# Approximate values from a learned model for real and hypothetical materials

formula  symmetry  case  functional  surface energy per unit area [J m-2]
Hf-In compound Hf3In  Pm-3m  (111) surface plane  ML-r²SCAN  1.75
LaMg4Pd  F-43m  (110) surface  ML-r²SCAN  0.92